{"formula": "GaTi2", "sg": "P6_3/mmc, hexagonal", "xc": "ML-r²SCAN", "remark": "without LO-TO splitting", "ω_max(Γ) [cm^-1]": 291}